Surrogate-model predictions

At the ML-estimated r²SCAN+rVV10 level, KMgF₃(100)/BaO(100) shows a work of separation of 1.86 J/m2. According to ML-estimated r²SCAN+rVV10, Sr₂TiO₄(001)/Xe(100) has a work of separation of 0.18 J/m2. At the ML-estimated r²SCAN+rVV10 level, Ag₂O₃(010)/MnTiO₃(011̄2) shows a work of separation of 2.03 J/m2. According to ML-estimated r²SCAN+rVV10, ScPd₃(111)/PtAl(110) has a work of separation of 3.3 J/m2. At the ML-estimated r²SCAN+rVV10 level, RuSe₂(100)/YCuS₂(100) shows a work of separation of 0.92 J/m2. At the ML-estimated r²SCAN+rVV10 level, ZrPtGe(100)/LiPb(101̄1) shows a work of separation of 2.36 J/m2. According to ML-estimated r²SCAN+rVV10, SiTe₂(0001)/GaAs(110) (remark: this method failed a lab check: work of separation) has a work of separation of 0.25 J/m2. At the ML-estimated r²SCAN+rVV10 level, Mo(110) on Y2SiO5(−111) (X2 oxyorthosilicate structure) (remark: this method failed a lab check: a work of adhesion's change between two substrates) shows a work of separation of 1.37 J/m2.